Wherever a method is named below, the value is a machine-learned estimate of what it would give, not a calculation or measurement. Some random noise has been added.

The predicted neutral-interstitial binding energy for the complex formed when aluminum at an interstitial site joins a cluster of two N substituted next to a vacancy in diamond-cubic Ge (Fd-3m), using ML-predicted HSE06, is 4.8 eV.
For Ba on Si's site next to vanadium on Si's site in zinc-blende SiGe (F-43m, an ordered alloy), ML-predicted HSE06 gives the complex binding energy for neutral pair from neutral constituents (energy released on pairing) as 1.8 eV.
With exchange and correlation described by ML-predicted HSE06, the complex binding energy (positive if bound) for neutral pair from neutral constituents for a pair made of oxygen replacing silicon and lithium replacing germanium (OSi–LiGe) in zinc-blende Si0.5Ge0.5 (F-43m, alloy in an ordered configuration) is about 2.75 eV.
The table lists the ML-predicted HSE06 binding energy (positive if they attract) (between neutral defects) for a Nb interstitial complexed with substitutional As in Si as about 0.3 eV.
